Hf2S3 [No. 62], interstitial S diffusion, path: the easiest; ML-r²SCAN+rVV10 on a learned potential's paths; migration energy ΔEm: 0.89 eV
AlZnBiO4 [P63/mmc]; ML-r²SCAN+rVV10; estimated band gap: 1.75 eV